Machine-learning estimates, not calculations

crystal & symmetry & case & functional & remark & result \\
\hline
wurtzite GaN & - & first-neighbour pair formed by Sc occupying one Ga site and La occupying one Ga site & ML-estimated HSE06 & - & complex binding energy, La_Ga(0) + Sc_Ga(0) → La_Ga–Sc_Ga(0) 0.03 eV \\
3C-SiC & - & +1 state of substitutional Na on the Si sublattice diffusing with a Si vacancy & ML-predicted HSE06 & - & migration enthalpy 5.63 eV \\
α-Al2O3 & R-3c & nearest-neighbor pair of Li in place of one Al atom and F replacing an O atom & ML-predicted HSE06 & - & binding energy (positive if they attract) (Fermi level at the valence band's top) 0.12 eV \\
beta-Ga2O3 & C2/m & single Ge atom replacing Ga in the first coordination shell of the Cu-on-Ga substitution & surrogate HSE06 & - & binding energy for E_F pinned at the conduction band's bottom 0.92 eV \\
monoclinic HfO2 & - & Lu on the Hf sublattice and Mn at a site normally held by Hf on neighbouring sites & ML-HSE06 & shallow levels aren't counted & E(+1/0) − E_VBM 0.7 eV \\
rock-salt MgO & - & Fe_Mg substitution next to a Cr_i interstitial & estimated HSE06 & shallow levels aren't counted & transition level below conduction band (+2/+1) 3.5 eV \\
cubic Sc2O3 & Ia-3 & Se occupying one O site as a nearest neighbour of Ga at a site normally held by Sc & surrogate HSE06 & - & binding energy (attraction positive) for Ga_Sc(0) + Se_O(+4) → Ga_Sc–Se_O(+4) 1.31 eV \\
wurtzite ZnO & P63mc & nearest-neighbour pair of a single Be interstitial and a single Li interstitial & surrogate HSE06 & shallow levels aren't counted & distance of the +3/+1 level below the conduction band 0.18 eV \\
bulk 2H-MoS2 & - & C_i-H_i complex & ML-HSE06 & - & binding energy in the neutral charge state 2.17 eV \\
wurtzite AlN & P63mc & one As atom in place of a host N atom next to B on the Al sublattice & ML-predicted HSE06 & - & binding energy for E_F pinned at mid-gap 1.19 eV \\
ZrO2 & P42/nmc & interstitial Ga diffusion, tetragonal, charge +3 & ML-r2SCAN & - & rate-limiting migration barrier 1.89 eV \\
diamond-cubic Ge & Fd-3m & La_Ge-O_i complex & ML-predicted HSE06 & - & binding energy evaluated at the valence band's top 0.91 eV \\
bixbyite In2O3 & Ia-3 & Li on In's site next to interstitial F & surrogate HSE06 & shallow levels aren't counted & ε(-1/-2) above the valence band maximum 1.66 eV \\
quartz-type GeO2 & - & vacancy-mediated Se_O (V_O partner) carrying total charge 0 & surrogate r2SCAN & - & migration barrier 3.49 eV \\
Si2N2O & Cmc21 & Cl atom occupying a N site paired with a F_i interstitial & ML-HSE06 & shallow levels aren't counted & transition level above valence band (+1/-1) 4.14 eV \\
hexagonal La2O3 & - & Ga on La's site next to In on La's site & surrogate HSE06 & shallow levels aren't counted & thermodynamic +1/0 level above the valence band 0.51 eV \\
C & - & +3 state of As on interstitial sites, diamond-cubic & ML-predicted r2SCAN & - & energy barrier for diffusion (excluding formation) 3.68 eV \\
silicon & - & 0 state of vacancy-mediated W_Si (V_Si partner) & ML-estimated HSE06 & - & hopping barrier for long-range diffusion 2.25 eV \\
2H-WSe2 & P63/mmc & substitutional Si on the W site and the N_Se substitutional defect on neighbouring sites & ML-estimated HSE06 & shallow levels aren't counted & transition level above valence band (-2/-3) 1.28 eV \\
ZrN & Fm-3m & vanadium migration by the vacancy mechanism, rock-salt, on N's site, paired with a vacancy of N & surrogate r2SCAN & - & migration barrier 3.72 eV \\
SiO2 & - & C on interstitial sites with charge -2, α-quartz & ML-r2SCAN & - & migration barrier 2.07 eV \\
fcc Al & - & O on interstitial sites & ML-r2SCAN & - & migration barrier 1.05 eV \\
zinc-blende InP & F-43m & nearest-neighbour configuration of one Ga atom in place of a host P atom and Se at a site normally held by P & surrogate HSE06 & shallow levels aren't counted & depth of the 0/-1 level below the CBM 0.47 eV \\
zinc-blende ZnS & - & Fe_Zn-Cr_i pair & ML-estimated HSE06 & - & binding energy evaluated at mid-gap 0.5 eV \\